A fitted model's guesses for real and hypothetical materials

Formula; Symmetry; Case; Functional; Remark; Result
ZnTa2O6; Pbcn, orthorhombic; Rh_Ta defect, growth conditions giving the lowest defect formation energy; ML-r²SCAN with HSE06 band edges; further charges may be stable; formation energy for EF in the middle of the band gap 0.86 eV
MgGa2O4; P2_1/c, monoclinic; Mg_i defect; an ML model of the study of a defect (r²SCAN, against HSE06's band edges, with one trapped carrier's self-interaction removed); further charges may be stable; ΔHf of the defect at EF = E_VBM + Eg/2 in its most favorable growth limit -0.56 eV
In2GeS; I-42d; interstitial Ge, in the growth that favours it most; ML-r²SCAN with HSE06 band edges; further charges may be stable; formation energy for EF in the middle of the band gap 1.43 eV
Hf2TeS6; C2/m; N on S's site, in the growth that favours it most; ML-r²SCAN+rVV10 with HSE06 band edges; further charges may be stable; formation energy for EF in the middle of the band gap 1.71 eV
Cu2SrSnSe3S; Cm, monoclinic; Ho_Sr defect, growth conditions giving the lowest defect formation energy; ML-r²SCAN with HSE06 band edges; further charges may be stable; formation energy for EF in the middle of the band gap 1.07 eV
alpha-La2WO6; -; Zr_La defect, growth conditions giving the lowest defect formation energy; ML-r²SCAN with HSE06 band edges; further charges may be stable; formation energy for EF in the middle of the band gap -0.49 eV
MgSiP2; Pna2_1, orthorhombic; V_Mg defect, growth conditions giving the lowest defect formation energy; ML-r²SCAN with HSE06 band edges; further charges may be stable; formation energy for EF in the middle of the band gap 1.95 eV
K2PdSe3; P-1, triclinic; V_K defect, growth conditions giving the lowest defect formation energy; ML-r²SCAN+rVV10 with HSE06 band edges; further charges may be stable; formation energy for EF in the middle of the band gap 0.80 eV
Bi2AsS2; C2/m, monoclinic; F_S defect, growth conditions giving the lowest defect formation energy; ML-r²SCAN+rVV10 with HSE06 band edges; further charges may be stable; formation energy for EF in the middle of the band gap 0.58 eV
Mg2SbN3; C2/m, monoclinic; V_Mg defect, growth conditions giving the lowest defect formation energy; ML-r²SCAN with HSE06 band edges; further charges may be stable; formation energy for EF in the middle of the band gap 3.02 eV
Cs4As2O5; Cm, monoclinic; Cs_i defect, growth conditions giving the lowest defect formation energy; ML-r²SCAN with HSE06 band edges; further charges may be stable; formation energy for EF in the middle of the band gap 1.30 eV
HfP2O7; P2_1, monoclinic; O_i defect, growth conditions giving the lowest defect formation energy; ML-r²SCAN with HSE06 band edges; further charges may be stable; formation energy for EF in the middle of the band gap 2.58 eV
ThOs2P2; P3_2, trigonal; V_Th defect, growth conditions giving the lowest defect formation energy; ML-r²SCAN with HSE06 band edges; further charges may be stable; formation energy for EF in the middle of the band gap 2.58 eV
Mg4PoSe3; P-6m2, hexagonal; V_Se defect, growth conditions giving the lowest defect formation energy; ML-r²SCAN+rVV10 with HSE06 band edges; further charges may be stable; formation energy for EF in the middle of the band gap 1.14 eV
LiTaO3; R3c, rhombohedral; F_O defect, growth conditions giving the lowest defect formation energy; ML-r²SCAN with HSE06 band edges; further charges may be stable; formation energy for EF in the middle of the band gap -1.13 eV
GeSiO4; P3_121, trigonal; H_i defect, growth conditions giving the lowest defect formation energy; ML-r²SCAN with HSE06 band edges; further charges may be stable; formation energy for EF in the middle of the band gap 0.91 eV